Machine-learning estimates, not calculations

Q: What does ML-hybrid DFT (HSE06) give for substitutional iron on the hafnium site adjacent to substitutional silicon on the oxygen site (FeHf–SiO) in monoclinic HfO₂ (remark: shallow levels aren't counted)?
A: The charge-state transition level (−2/−3) referenced to the VBM is 4.14 eV.